Properties predicted by machine learning for materials that may not exist.

ML-r²SCAN+rVV10 run on Be2Mn3Pt3Se20W2 (P2/m) finished: estimated band gap = 0.00 eV
ML-HSE06 + SOC run on junction between In0.1875Ga0.8125As and ZnSe, coherently strained to (001)-oriented In0.8125Ga0.1875P (remark: this method failed a lab check) finished: electron barrier from the first layer into the second = 0.43 eV